Neural-network predictions for materials that may not exist (not first-principles results):

With ML-r2SCAN with HSE06 band edges, we obtain for antisite N on the O sublattice in Mg3InGa2N3O3 [Pca21] (remark: further charges may be stable) an E(0/1−) - E_VBM of 1.05 eV. With ML-r2SCAN with HSE06 band edges, we obtain for a vacancy on the Ti sublattice in RbCoTiS3 [P21/m] (remark: further charges may be stable) an E(0/1−) - E_VBM of 0.38 eV. With ML-r2SCAN+U, we obtain for NiCoF4 [P63/mmc] an average electron effective mass of 16.5 m_0. With ML-HSE06, we obtain for a Ge-on-As substitution in Ca5Ga2As6 [Pbam] (remark: further charges may be stable) an E(1+/0) - E_VBM of 0.01 eV. With ML-r2SCAN+rVV10, we obtain for MgGa2O4(001) with a Ga(010) overlayer (remark: this method failed a lab check) an ideal work of separation of 0.59 J/m². Calculations on O in Pt at 650 K with ML-r2SCAN yield a ΔG_seg at grain boundaries of -0.50 eV. Calculations on a-SiO2/a-HfO2 (oxide layer: 75% P + 25% Al) with ML-r2SCAN (remark: a learned potential made the glass; this method failed a lab check; the HfO2 is largely crystalline) yield a ΔVth of -0.281 V. With ML-r2SCAN+U, we obtain for Y2FeAlSe6 [P21/c] (remark: without LO-TO splitting) a highest optical phonon frequency at Γ of 302 cm-1. Calculations on the In0.9375Ga0.0625As0.375P0.625/InP0.75As0.25 heterojunction on a (001) Si0.90625Ge0.09375 substrate with ML-HSE06 + SOC (remark: this method failed a lab check) yield a conduction-band offset (InAs0.25P0.75 minus In0.9375Ga0.0625As0.375P0.625) of 0.04 eV. With ML-r2SCAN+rVV10 with HSE06 band edges, we obtain for α-Bi2Ti4O11(100) with a cubic Pd3Sn(100) overlayer (remark: this method failed a lab check) an Ec − EF at the interface of 0.84 eV. Calculations on Pd7GaAs2Te2 [I4/mmm] with ML-r2SCAN yield a bulk modulus B0 of 96 GPa. With ML-r2SCAN with HSE06 band edges, we obtain for a C-on-Sb substitution in Gd2YSbO6 [Fm-3m] (remark: further charges may be stable) an E(0/1−) - E_VBM of 1.23 eV. With ML-r2SCAN, we obtain for F in Au at 900 K a ΔG_seg at grain boundaries of -0.42 eV. With ML-r2SCAN+rVV10, we obtain for Sn4Si2TeSe2S5 [P63/mmc] (temperature: 300) a directionally averaged lattice thermal conductivity κl at 300 K for a monoisotopic composition (Peierls–Boltzmann equation, r2SCAN) of 0.91 W/m·K. Calculations on an ArSe2(130) slab [C2/c] with ML-r2SCAN+rVV10 yield an ionization potential (IP) of 5.90 eV. With ML-r2SCAN, we obtain for Pd5Te [C2/m] an elastic shear modulus of 31.1 GPa. With ML-r2SCAN, we obtain for amorphous Hf84Ge16 oxynitride with 48% N (remark: a learned potential made the glass) a static relative permittivity of 22.5. With ML-r2SCAN with HSE06 band edges, we obtain for a S-on-N substitution in BaSi7N10 [Pc] (remark: further charges may be stable) an E(1+/0) - E_VBM of 4.13 eV. Calculations on the (11-20) surface of Sr3Ge3Si2 [R3m] with ML-RPBE yield a RPBE Ead(CH3) of 0.43 eV. Calculations on Al–Ga–O glass (37.6 at.% Al, 2.4 at.% Ga and 60 at.% O) with ML-r2SCAN (remark: a learned potential made the glass) yield a static relative permittivity of 8.7. With ML-HSE06 + SOC, we obtain for the GaSb/Ga0.5625Al0.4375Sb heterojunction on a (110) InAs substrate (remark: this method failed a lab check) a conduction-band offset (Al0.4375Ga0.5625Sb minus GaSb) of 0.26 eV. Calculations on Ti3Ni12Ga [P-6m2] with ML-r2SCAN yield an estimated electronic band gap of 0.00 eV. With ML-r2SCAN, we obtain for Tl2BaW2O8 [R-3m] a formation enthalpy of -2.25 eV atom⁻¹. With ML-r2SCAN, we obtain for the Ti3Pd5/Si(111) metal-semiconductor junction a γ_int of -0.27 J/m².